1. Ge–In0.125Al0.875As heterointerface on Ge(001): ML-HSE06 + SOC (remark: this method failed a lab check) conduction-band offset (In0.125Al0.875As minus Ge) 0.07 eV
2. BaLaS16 [#15], P_S, growth conditions giving the lowest defect formation energy: ML-r²SCAN+rVV10 with HSE06 band edges (remark: further charges may be stable) defect formation energy E^f for a mid-gap Fermi level 1.53 eV
3. Ag2UW2O10 [#62], (0 1 0) surface: ML-r2SCAN surface energy γ 0.47 J/m2
4. Bi4As2S3 [#164], Ag_i: an ML model of the study of a defect (r²SCAN+rVV10, against HSE06's band edges) (remark: further charges may be stable) ΔE_f of the defect at midgap under optimal growth conditions for its formation 0.03 eV
5. AlN(000-1) with a SrSi overlayer: ML-r²SCAN with HSE06 band edges (remark: this method failed a lab check) n-SBH 3.10 eV
6. Ti3MgC4 [#221], Mg–Ti antisite pair, charge: 0: ML-r2SCAN antisite pair formation energy (nearby sites) 0.15 eV
7. MgScVO4 [#12]: ML-r²SCAN+U hole eff. mass 10.9 m₀
8. Cs2Rb6SnPb3C8O24 [#9]: ML-r2SCAN electronic part of the relative permittivity at the r²SCAN level 2.82
9. Ti4N [#64]: ML-r2SCAN E_form -0.84 eV per atom
10. YOF(0001) [R-3m] on a MgAl2Se4(0001) [R-3m] substrate: ML-r²SCAN+rVV10 (remark: this method failed a lab check) work of interfacial separation 0.24 J/m2
11. amorphous Al60Si25B15 oxynitride with 16% N: ML-r2SCAN (remark: a learned potential made the glass) static dielectric constant ε_0 7.10
12. Pbcn Mo2C(111) on F-43m AlAs(110): ML-r²SCAN+rVV10 with HSE06 band edges (remark: this method failed a lab check) n-SBH 0.86 eV